Rough figures, taken from calculations and perturbed at random

approximate HSE gives Sr on Zr's site next to Sr on Zr's site in monoclinic ZrO2 (space group P21/c) (remark: the host may rearrange around Sr_Zr–Sr_Zr(-2)) a transition level below conduction band (-2/-4) of 3.01 eV.
approximate HSE predicts that the H_i-V_Sr complex in tetragonal strontium titanium trioxide (space group I4/mcm, no. 140) (remark: sensitive to the host's soft mode; the perfect host can distort, which the reference lacks; the host may rearrange around v_Sr–H_i(+1)) has a transition level below conduction band (+1/-1) of 3.02 eV.
approximate HSE predicts that the Y_Al-Ti_Al complex in α-aluminum(III) oxide (space group R-3c, no. 167) has a transition level below conduction band (+2/+1) of 7.68 eV.
approximate HSE predicts that the F_i-V_Si complex in 4H-carborundum (space group P6_3mc, no. 186) (remark: v_Si–F_i can rearrange into a lower defect) has a transition level below conduction band (-2/-3) of 0.32 eV.
approximate HSE predicts that the Si_Ga-N_O complex in monoclinic gallium sesquioxide has a transition level below conduction band (+2/+1) of 3.15 eV.
approximate HSE predicts that the N_O-N_O complex in zircon (ZrSiO4) has a transition level below conduction band (+1/0) of 4.1 eV.
approximate HSE predicts that the V_Be-Li_Be complex in α-beryllium monoxide (remark: Li_Be–v_Be can rearrange into a lower defect) has a transition level below conduction band (-2/-3) of 6.17 eV.
approximate HSE predicts that the K_i-B_Si complex in α-quartz silicon(IV) oxide (space group P3_221, no. 154) (remark: the host may rearrange around B_Si–K_i(-2); some electrons of B_Si–K_i(-2) may be the host's own) has a transition level below conduction band (0/-2) of 0.19 eV.
approximate HSE predicts that the H_i-V_S complex in zinc blende ZnS (space group F-43m, no. 216) has a transition level below conduction band (+1/-1) of 1 eV.
approximate HSE predicts that Si on Ge's site next to a vacancy of Ge in diamond-cubic Ge (space group Fd-3m) (remark: Si_Ge–v_Ge(-4) is lower with its parts further apart; at or just beyond a band edge in HSE06) has a transition level below conduction band (-3/-4) of -0.13 eV.
approximate HSE predicts that the H_i-Cl_O complex in cubic red copper oxide (space group Pn-3m, no. 224) has a transition level below conduction band (+2/+1) of 1.28 eV.
approximate HSE predicts that the V_P-C_P complex in indium monophosphide (remark: at or just beyond a band edge in HSE06) has a transition level below conduction band (0/-2) of -0.45 eV.
approximate HSE predicts that C on As's site next to a vacancy of As in zinc-blende AlAs (space group F-43m) has a transition level below conduction band (0/-2) of 0.09 eV.